* CrPN3 [Pnma, #62]: ML-r2SCAN+rVV10 distance to the next conduction band of its spin 0.0 eV
* Y6Te2S [Pnnm, #58]: ML-r2SCAN+rVV10 reflectance (633 nm) 49 %
* MgPdF6(01-12)/iron diphosphide (010): ML-r2SCAN+rVV10 with HSE06 band edges conduction offset (film less substrate) 0.1 eV
* Nb2FeGe3 [P63/mmc, #194]: ML-DFT (r2SCAN) states at Fermi level 0.41 per eV per atom